ML-r2SCAN+rVV10 predicts that Pt(111) on a Mg-terminated aluminium diboride-type MgB2(0001) substrate (remark: this method failed a lab check) has a reversible work per unit area to separate the interface into two free surfaces of 4.48 J/m^2. ML-r2SCAN+rVV10 gives La(001) on TiO2(110) (brookite structure) (remark: this method failed a lab check) a reversible work per unit area to separate the interface into two free surfaces of 2.58 J/m^2.